# Machine-learning estimates for materials that may not exist (not simulated directly)

When K2LiInCr3O12 (P21) is calculated with ML-r²SCAN, the estimated minimum direct band gap is 2.91 eV.
We ran ML-HSE on Ni4V9O27 (P1) and found that its estimated minimum direct band gap is 1.35 eV.
We ran ML-HSE on tetragonal NiAg2Ba2O2S2 (#139) and found that its estimated minimum direct band gap is 1.93 eV.
When triclinic C14H9Cl3N2 (#2) is calculated with ML-HSE, the estimated minimum direct band gap is 4.13 eV.
When monoclinic MoBr2Cl2 (#13) is calculated with ML-HSE, the estimated minimum direct band gap is 1.25 eV.
We ran ML-r2SCAN+rVV10 on triclinic CdAs2Te3Se (#1) and found that its estimated minimum direct band gap is 0.91 eV.
We ran ML-HSE on La4N2Se3 (C2/m) and found that its estimated minimum direct band gap is 2.11 eV.
We ran ML-r²SCAN on monoclinic Ca4Si2PSe2Cl9 (#9) and found that its estimated minimum direct band gap is 3.39 eV.
We ran ML-rev-vdW-DF2 on rhombohedral MgBaOSe (#160) and found that its estimated minimum direct band gap is 2.65 eV.
When monoclinic CrCsP2O7 (#14) is calculated with ML-r2SCAN+U, the estimated minimum direct band gap is 3.41 eV.
When triclinic TiY6Ba6Rb4O19 (#2) is calculated with ML-HSE, the estimated minimum direct band gap is 4.38 eV.
We ran ML-r2SCAN+U on Sn2Ge4O5F7 (C2) and found that its estimated minimum direct band gap is 2.97 eV.
We ran ML-r²SCAN on In3AgTeW2O13 (P4/m) and found that its estimated minimum direct band gap is 2.51 eV.
When tetragonal C17H12F12P12 (#82) is calculated with ML-HSE, the estimated minimum direct band gap is 4.34 eV.
We ran ML-HSE on orthorhombic FeSr2S3 (#62) and found that its estimated minimum direct band gap is 2.31 eV.
We ran ML-HSE on monoclinic Tl3LiCl6 (#14) and found that its estimated minimum direct band gap is 2.74 eV.